ML estimates for known or invented materials (not calculations):

Calculations on an Al0.0625Ga0.9375As0.5P0.5/Al0.375Ga0.625As0.75P0.25 heterostructure, coherently strained to (110)-oriented AlAs with ML-HSE06 with spin–orbit coupling (remark: this method failed a lab check) yield a CBO (Al0.375Ga0.625As0.75P0.25 − Al0.0625Ga0.9375As0.5P0.5) of 0.15 eV. With ML-HSE06 with spin–orbit coupling, we obtain for a GaP/In0.1875Al0.8125P0.875Sb0.125 heterostructure, coherently strained to (001)-oriented GaAs (remark: this method failed a lab check) a CBO (In0.1875Al0.8125P0.875Sb0.125 − GaP) of -0.10 eV. Calculations on a Ge0.78125Si0.21875/Sn0.0625Si0.9375 heterostructure, coherently strained to (001)-oriented Si0.5Ge0.5 with ML-HSE06 with spin–orbit coupling (remark: this method failed a lab check) yield a CBO (Si0.9375Sn0.0625 − Si0.21875Ge0.78125) of -0.47 eV. Calculations on a GaAs/In0.3125Al0.4375Ga0.25As heterostructure, coherently strained to (001)-oriented GaAs with ML-HSE06 with spin–orbit coupling (remark: this method failed a lab check) yield a CBO (In0.3125Al0.4375Ga0.25As − GaAs) of 0.12 eV. Calculations on an Al0.6875In0.3125As/In0.25Al0.3125Ga0.4375As heterostructure, coherently strained to (001)-oriented Ge with ML-HSE06 with spin–orbit coupling (remark: this method failed a lab check) yield a CBO (In0.25Al0.3125Ga0.4375As − In0.3125Al0.6875As) of -0.17 eV. With ML-HSE06 with spin–orbit coupling, we obtain for In0.5Al0.5As/In0.0625Ga0.9375As0.125Sb0.875 on GaSb(001) (remark: this method failed a lab check) a CBO (In0.0625Ga0.9375As0.125Sb0.875 − In0.5Al0.5As) of 0.11 eV. Calculations on an AlP0.3125As0.6875/Al0.75In0.25P heterostructure, coherently strained to (001)-oriented GaP with ML-HSE06 with spin–orbit coupling (remark: this method failed a lab check) yield a CBO (In0.25Al0.75P − AlAs0.6875P0.3125) of 0.03 eV. With ML-HSE06 with spin–orbit coupling, we obtain for an Al0.75Ga0.25As0.8125P0.1875/Al0.875Ga0.125P0.875Sb0.125 heterostructure, coherently strained to (001)-oriented GaAs (remark: this method failed a lab check) a CBO (Al0.875Ga0.125P0.875Sb0.125 − Al0.75Ga0.25As0.8125P0.1875) of -0.35 eV.